Rough figures, taken from calculations and perturbed at random.

The short answer is that the approximate HSE06 charge-state transition level (2+/+) referenced to the VBM for C incorporated on the N sublattice complexed with Mg incorporated on the Si sublattice in β-trisilicon tetranitride (P6_3/m) (remark: C_N–Mg_Si can rearrange into a lower defect) is about -0.08 eV.
In the case of La incorporated on the Zr sublattice complexed with N incorporated on the O sublattice in monoclinic ordered Hf0.5Zr0.5O2 (Pc, ordered alloy structure), the charge-state transition level (2+/+) referenced to the VBM from approximate PBE0 is 1.64 eV.
Approximate HSE06 charge-state transition level (+/0) referenced to the VBM for In incorporated on the Ga sublattice complexed with Li incorporated on the Ga sublattice in monoclinic gallium sesquioxide (remark: the host may rearrange around In_Ga–Li_Ga(+1)): about 1.68 eV.
The predicted charge-state transition level (2+/0) referenced to the VBM for Si incorporated on the Hf sublattice complexed with an O vacancy in monoclinic ordered Hf0.5Zr0.5O2 (Pc, ordered alloy structure), using approximate HSE06, is about 4.26 eV.
Note that the approximate r²SCAN charge-state transition level (6+/4+) referenced to the VBM for S on O's site next to interstitial O in monoclinic HfO2 (P21/c) (remark: S_O–O_i(+6) has rearranged away from the named sites; S_O–O_i(+6) may not be converged; S_O–O_i(+4) has rearranged away from the named sites) is 0.0 eV.
When C incorporated on the O sublattice complexed with S incorporated on the O sublattice in baddeleyite-type hafnium(IV) oxide (remark: the host may rearrange around C_O–S_O(+8); C_O–S_O(+8) may not be converged; C_O–S_O(+6) may not be converged; a level of C_O–S_O may be missing) is treated with approximate PBE0, the charge-state transition level (8+/6+) referenced to the VBM is about 1.61 eV.
Within approximate r²SCAN, the charge-state transition level (+/-) referenced to the VBM for interstitial H in monoclinic HfO2 (P21/c) comes to 3.28 eV.
Evaluating the charge-state transition level (2+/+) referenced to the VBM for an O vacancy in wurtzite beryllium monoxide (P6_3mc) with approximate PBE0 gives about 4.5 eV.
